Machine-learning estimates (not calculations).

Compound	Space group	System	Method	Remark	Result
northupite (Na<sub>3</sub>MgC<sub>2</sub>O<sub>6</sub>Cl)	-	-	ML-r²SCAN	-	E<sub>f</sub> -2.1 eV per atom
I4/mcm V5Si3(110) on Pm-3m LaAlO3(110)	-	-	ML-r2SCAN+rVV10	this method failed a lab check	work of interfacial separation 2.2 J/m2
β-Ga<sub>0.75</sub>Al<sub>1.25</sub>O<sub>3</sub>–β-Ga<sub>1.75</sub>In<sub>0.25</sub>O<sub>3</sub> heterointerface, pseudomorphic on β-Al<sub>1.25</sub>Ga<sub>0.75</sub>O<sub>3</sub>(010)	-	-	an ML model of a dielectric-dependent hybrid + spin-orbit coupling	this method failed a lab check	valence band discontinuity ΔE<sub>v</sub> (positive if higher in the first layer) -0.1 eV
Al3BN4	Cm	-	ML-r2SCAN+rVV10	-	rigidity modulus 143 GPa
Ca3Mn2Sn3Ir	F-43m	-	ML-r²SCAN	-	free-carrier plasma frequency 2.6 eV
Sr4CdF10	R-3m	-	ML-HSE06	-	estimated energy gap 7.2 eV
GaAs/Al0.375Ga0.625P on GaAs(001)	-	-	ML-HSE06 + spin-orbit coupling	this method failed a lab check	conduction band discontinuity ΔE<sub>c</sub> (positive if higher in the second layer) -0.1 eV
YH<sub>4</sub>NaMnP<sub>2</sub>O<sub>7</sub>·3H<sub>2</sub>O	Cc, No. 9	-	ML-r2SCAN+U	without LO-TO splitting	top zone-centre optical mode 3647 cm-1
Na6BrCl5	C2/m	-	ML-r²SCAN	-	electronic contribution to the dielectric constant 2.5
PdNiCu<sub>6</sub>O<sub>8</sub>(21-30) slab	P31m, No. 157	-	ML-r²SCAN	-	surface energy γ 1.1 J/m2
GaIn<sub>2</sub>Cu<sub>3</sub>Se<sub>6</sub>	C2, No. 5	Mg-for-Ga substitution (Mg<sub>Ga</sub>), under the most favorable growth conditions for the defect	ML-r2SCAN with HSE06 band edges	further charges may be stable	formation energy for E<sub>F</sub> in the middle of the band gap 0.3 eV
R-3 TiNb3O6(11-20) on Pna21 CdP2(010)	-	-	ML-r2SCAN+rVV10 with HSE06 band edges	-	valence band discontinuity ΔE<sub>v</sub> (positive if higher in the film) -0.4 eV